Calculated results with some random noise added

* monoclinic HfO2 (P21/c), fluorine-strontium pair (F_O–Sr_Hf): approximate HSE06 (remark: the host may rearrange around Sr_Hf(0)) binding energy for neutral pair from neutral constituents (positive means attraction) 5.14 eV